Surrogate-model predictions

When a nearest-neighbor pair of S replacing an O atom and a Li_Hf substitution in monoclinic HfO2 (space group P21/c) is calculated with estimated HSE06, the binding energy (positive if they attract) (Li_Hf(-3) + S_O(+2) → Li_Hf–S_O(-1)) is 3.16 eV.
We ran ML-predicted HSE06 on a complex of a B atom occupying an Al site and substitutional Br on the N sublattice in wurtzite AlN (space group P63mc) and found that its binding energy for E_F pinned at the valence band's top is 0.7 eV.
We ran ML-HSE06 on a complex of carbon at a germanium site and a cadmium atom occupying a germanium site in quartz-type GeO2 and found that its binding energy (positive if they attract) (C_Ge(0) + Cd_Ge(0) → C_Ge–Cd_Ge(0)) is 1.2 eV.
When a nearest-neighbor pair of interstitial cobalt and beryllium on the gallium site in CuAu-I ordered InGaAs2 (an ordered alloy) is calculated with estimated HSE06, the binding energy for all-neutral constituents is 1.14 eV.